* amorphous Si64Y23Ge13 oxynitride with 35% N: ML-r2SCAN with HSE06's shift (remark: a learned potential made the glass; this method failed a lab check) estimated band gap energy by the Tauc method 4.72 eV
* Ga₉Ni₂Sr₃ (010) in Immm, #71: ML-r2SCAN+rVV10 vacuum work function 3.56 eV
* In₀.₃₇₅Ga₀.₆₂₅P₀.₅Sb₀.₅/InGaAs (75% In) heterojunction, (001) orientation, at the in-plane lattice constant of GaAs: ML-HSE06 + SOC (remark: this method failed a lab check) valence-band offset (In₀.₃₇₅Ga₀.₆₂₅P₀.₅Sb₀.₅ minus In₀.₇₅Ga₀.₂₅As) 0.30 eV
* film of Cu₂MgSiSe₄(010) (Pmn2₁) on TeO₂(110) (P4₁2₁2): ML-r2SCAN+rVV10 (remark: this method failed a lab check) work of interfacial separation 0.37 J/m^2
* Sc2GeS5 in Pmmn: ML-r2SCAN direction-averaged phonon thermal conductivity of the isotopically pure crystal at 300 K from the Boltzmann transport equation with r2SCAN 6.6 W m⁻¹ K⁻¹
* monolayer BiOBr on TaS2: ML-r2SCAN+rVV10 with HSE06 band edges (remark: this method failed a lab check) n-type Schottky barrier height 1.23 eV
* Na₃AsTe₃ in P2₁/c, #14, neutral Vac_{Te} defect, under tellurium-rich conditions: ML-r2SCAN+rVV10 E_f 1.02 eV
* amorphous SiO₂-MgO-Al₂O₃ (molar ratio 43.7:41.4:14.9): ML-r2SCAN (remark: a learned potential made the glass) formation energy E_f -2.98 eV per atom
* TiV2PdN in P-3: ML-r2SCAN shear modulus G 96 GPa
* Zn0.75Cd0.25S0.0625Te0.9375/In0.875Al0.125P on InP(001): ML-HSE06 + SOC (remark: this method failed a lab check) conduction-band offset (In₀.₈₇₅Al₀.₁₂₅P minus Zn₀.₇₅Cd₀.₂₅S₀.₀₆₂₅Te₀.₉₃₇₅) -0.67 eV
* amorphous Ni60Cu40 oxide: ML-r2SCAN+rVV10 (remark: a learned potential made the glass) ΔE_f -1.15 eV per atom
* amorphous Si45Y37Al18 oxide: ML-r2SCAN (remark: a learned potential made the glass) static relative permittivity 9.6
* K₃B₃O₈H₄ in Cc, #9: ML-r2SCAN (remark: without LO-TO splitting) maximum zone-center phonon frequency (no LO-TO splitting) 3427 1/cm
* MoPN (20-1) in C2/m, #12: an ML model of the study of adsorption in HSE06+D4 (starting from r2SCAN+rVV10's structures) CO adsorption energy (HSE06+D4) -0.91 eV
* VBiSiO₆ in Pc, #7: ML-optB86b-vdW estimated bandgap 1.88 eV
* HgIr₂Tm₂ (10-1) in C2/c, #15: ML-r2SCAN vacuum work function 3.69 eV
* amorphous BaO-HfO₂-TiO₂ (molar ratio 49:31:20): ML-r2SCAN with HSE06's shift (remark: a learned potential made the glass; this method failed a lab check) estimated band gap energy by the Tauc method 4.82 eV
* CsSi3As3 in Pbam: ML-DD-r2SCANH with spin-orbit coupling estimated bandgap 2.06 eV
* MgGeAs2 in I-42d, Ta on As's site: ML-HSE06 (remark: further charges may be stable) (1+/0) defect level above the top of the valence band 0.46 eV
* monolayer SnO on Cu(100): ML-r2SCAN+rVV10 with HSE06 band edges (remark: this method failed a lab check) n-type Schottky barrier height 1.59 eV
* Cu₂Ca₂SrGe₂ in P-3m1, #164: ML-r2SCAN shear modulus G 28.8 GPa
* amorphous Ga77Y14Ge9 oxide: ML-r2SCAN+rVV10 (remark: a learned potential made the glass) ΔE_f -2.23 eV per atom
* V(110)/Pd₂Si(11−21): ML-r2SCAN+rVV10 (remark: this method failed a lab check) work of separation (WoS) 4.17 J/m^2
* ZnIr₄La in P-6m2, #187: ML-r2SCAN bare plasma frequency ω_pl 3.64 eV